Estimated by a model fitted to DFT

| compound | symmetry | case | theory | remark | result |
|---|---|---|---|---|---|
| bixbyite Sc2O3 | - | Ca in place of one Sc atom beside Be substituting for Sc | ML-predicted HSE06 | - | energy released by the reaction Be_Sc(-1) + Ca_Sc(-1) → Be_Sc–Ca_Sc(-2) 0.03 eV |
| Ga2O3 | C2/m | Cd migration by the interstitial mechanism, β-phase, charge +2 | surrogate r2SCAN | - | migration barrier 0.58 eV |
| bixbyite In2O3 | Ia-3 | complex of Sc at an In site and a F_i interstitial | surrogate HSE06 | - | binding energy with pair and constituents neutral 0.42 eV |
| 2H-WSe2 | P63/mmc | substitutional P on the Se site and one P atom in place of a host Se atom side by side | surrogate HSE06 | - | association energy for P_Se(0) + P_Se(0) → P_Se–P_Se(0) 0.46 eV |
| β-Si3N4 | P63/m | nearest-neighbor pair of a Nb atom occupying a Si site and a Fe atom occupying a Si site | ML-HSE06 | shallow levels aren't counted | -1/-2 level, VBM-referenced 4.28 eV |
| rutile SnO2 | P42/mnm | S at a site normally held by O adjacent to the V_Sn defect | ML-predicted HSE06 | shallow levels aren't counted | +5/+4 level, VBM-referenced 1.03 eV |
| monoclinic ZrO2 | P21/c | nearest-neighbor pair of a Na_Zr substitution and a boron atom occupying a zirconium site | surrogate HSE06 | - | binding energy evaluated at the conduction band's bottom 0.05 eV |
| Hf0.5Zr0.5O2 in hafnia's polar orthorhombic form, with Hf and Zr in alternate (001) planes | - | first-neighbour pair formed by one Be atom in an interstitial position and the Sr_Hf substitutional defect | ML-predicted HSE06 | - | binding energy associated with Sr_Hf(-2) + Be_i(+2) → Sr_Hf–Be_i(0) 0.98 eV |
| wurtzite GaN | P63mc | Hf_Ga substitutional defect immediately neighbouring the H interstitial | surrogate HSE06 | - | pair binding energy (Hf_Ga(+1) + H_i(+1) → Hf_Ga–H_i(+2)) -0.27 eV |
| monoclinic HfO2 | P21/c | interstitial Be paired with an extra, interstitial Cu atom | ML-estimated HSE06 | - | association energy for Be_i(0) + Cu_i(+1) → Be_i–Cu_i(+1) 0.6 eV |
| α-Al2O3 | - | interstitial nitrogen beside a sulfur atom occupying an oxygen site | ML-predicted HSE06 | - | binding energy (positive if they attract) (Fermi level at mid-gap) 0.08 eV |
| Si2N2O | Cmc21 | Li interstitial directly beside one Ga atom in place of a host Si atom | ML-HSE06 | - | binding energy (positive if they attract) (Fermi level at the valence band's top) 0.36 eV |
| rhombohedral lanthanum aluminium oxide | R-3c, #167 | complex of the Ni interstitial and the vanadium interstitial | surrogate HSE06 hybrid DFT | - | E_bind (positive if bound) for (Ni_i-vanadium_i)^5+ formed from Ni_i^2+ + vanadium_i^3+ -0.63 eV |
| zinc-blende GaAs | F-43m | complex of Zn at a site normally held by Ga and Ti substituting for Ga at nearest-neighbour separation | ML-HSE06 | - | binding energy (positive if they attract) (Fermi level at mid-gap) 0.33 eV |
| zinc-blende AlAs | F-43m | Mg substituting for Al directly beside Cl on the As sublattice | ML-predicted HSE06 | - | binding energy of the complex formed via Cl_As(+1) + Mg_Al(-1) → Cl_As–Mg_Al(0) 1.03 eV |
| α-quartz SiO2 | - | Be_i-O_i complex | estimated HSE06 | shallow levels aren't counted | 0/-1 charge-state transition energy above the VBM 6.54 eV |
| wurtzite AlN | P63mc | In on Al's site next to P on N's site | ML-estimated HSE06 | - | pair binding energy for a Fermi level at the conduction band's bottom -0.05 eV |
| 4H-SiC | - | nearest-neighbour configuration of the Sn-on-Si substitution and substitutional H on the Si site | surrogate HSE06 | shallow levels aren't counted | -1/-2 thermodynamic level (from VBM) 1.76 eV |
| GeO2 | - | 0 state of the N interstitial, α-quartz | ML-r2SCAN | - | long-range migration barrier 1.34 eV |
| wurtzite BeO | P63mc | Fe on Be's site next to a vacancy of O | ML-predicted HSE06 | shallow levels aren't counted | +3/+2 level relative to the VBM 1.08 eV |
| anatase TiO2 | - | complex of substitutional Nb on the Ti site and the Li_Ti substitutional defect at nearest-neighbour separation | ML-estimated HSE06 | - | fixed-charge binding energy for Li_Ti(0) + Nb_Ti(+1) → Li_Ti–Nb_Ti(+1) 0.16 eV |
| fluorite CaF2 | - | Ba at a Ca site next to Sn substituting for Ca | ML-predicted HSE06 | shallow levels aren't counted | thermodynamic 0/-1 level above the valence band 8.27 eV |
| silicon | - | Pd_Si-Pd_Si complex | surrogate HSE06 | - | binding energy (positive if they attract) (between neutral defects) 1.27 eV |
| C | Fd-3m | P_C-Cr_i pair | estimated HSE06 | - | complex binding energy, P_C(+1) + Cr_i(+2) → P_C–Cr_i(+3) -1.82 eV |
| ZnTe | F-43m | interstitial Co diffusion, zinc-blende, charge +1 | ML-estimated r2SCAN | - | migration enthalpy 0.5 eV |
| MgO | Fm-3m | C_O-V_Mg complex | ML-HSE06 | - | binding energy of the complex formed via C_O(+6) + v_Mg(-2) → C_O–v_Mg(+4) 5.57 eV |
| wurtzite ZnO | - | Hf on Zn's site next to Sn on Zn's site | ML-predicted HSE06 | shallow levels aren't counted | (+3/+2) level measured from the valence band maximum 1.59 eV |
| h-BN | - | C_B-Zr_B complex | ML-predicted HSE06 | shallow levels aren't counted | energy of the +1/0 transition above the valence band top 3.42 eV |
| cubic BAs | F-43m | first-neighbour pair formed by Cl occupying one As site and a single As vacancy | ML-estimated HSE06 | shallow levels aren't counted | 0/-1 level, VBM-referenced 1.6 eV |
| diamond-cubic Ge | Fd-3m | Pd_Ge-Sb_Ge pair | ML-estimated HSE06 | - | neutral binding energy 0.85 eV |